This document contains no calculations or measurements, only machine-learned estimates of what each named method would give. Some random noise has been added.

In the ML-predicted HSE06 description of Sn at a site normally held by Si and the Cu_i defect on neighbouring sites in silicon, the neutral binding energy (referenced to the two isolated neutral defects, positive if pairing is favoured) is 0.5 eV.
Method: ML-predicted HSE06; property: binding energy; structure: a complex of an interstitial Ru atom and an interstitial Fe atom at nearest-neighbour separation in Si (Fd-3m) (remark: all defects neutral); value: 0.9 eV.
The ML-predicted HSE06 functional places the neutral-state binding energy for an extra Ta atom between lattice sites with the B_Si substitutional defect as its nearest neighbour in SiGe at about 1.5 eV.
We report the ML-predicted HSE06 interstitial binding energy (relative to the existing neutral cluster and a distant neutral interstitial, positive if bound) for a monovacancy with one Ge substituted in its first shell in Si with an interstitial Nb atom attached as about 3.1 eV.
What does ML-predicted HSE06 give for the total complex binding energy (summed formation energies of the neutral constituents minus that of the neutral cluster) of a vacancy decorated with two Mg and two Sb on adjacent substitutional sites in silicon? 7.3 eV.
ML-predicted HSE06 predicts the binding energy (cost of moving the two defects far apart, all species neutral) for a complex of a single Sr atom replacing Si and the Ru interstitial at nearest-neighbour separation in silicon to be 2.93 eV.
Entry for an interstitial Na atom with Ru on a host lattice site as its nearest neighbour in Si: ML-predicted HSE06 pair dissociation energy (energy needed to split the neutral pair into isolated neutral defects) = 1.3 eV.
Within ML-predicted HSE06, the total cluster binding energy for the dopant-decorated vacancy Sn2MgV in germanium (remark: all defects neutral) comes to 2.74 eV.
The trapping energy (energy released when the neutral cluster binds one more neutral interstitial) that ML-predicted HSE06 assigns to the defect in Si made by adding Hf at an interstitial site to a monovacancy with one Se substituted in its first shell is 2.8 eV.
According to ML-predicted HSE06, the full dissociation energy (cost of separating the cluster into a vacancy and individual dopants, all neutral) for a vacancy whose nearest neighbours include three Mg and one Sn in Si equals 5.96 eV.
[ML-predicted HSE06] The pair dissociation energy (energy needed to split the neutral pair into isolated neutral defects) for SiGe containing the Se_Ge substitutional defect and the Cd-on-Ge substitution as nearest neighbours is 1.4 eV.
Here the capture energy (drop in energy on adding one neutral interstitial to the neutral cluster) for a single W interstitial held at a vacancy decorated with four Sb on adjacent substitutional sites in germanium is given by ML-predicted HSE06 as about 1.44 eV.
Our ML-predicted HSE06 estimate of the defect binding energy (pair and separate parts all uncharged, positive means bound) for the 1NN complex of the Ag-on-Si substitution with one H atom in place of a host Si atom in SiGe, ordered as zinc blende (the real alloy is random) is 1.1 eV.
